{"formula": "Ru2Sn3", "sg": "P-4c2", "case": "Ru vacancy, in the growth that favours it most", "xc": "ML-r2SCAN with HSE06 band edges", "remark": "further charges may be stable", "formation energy with the Fermi level at midgap [eV]": 0.96}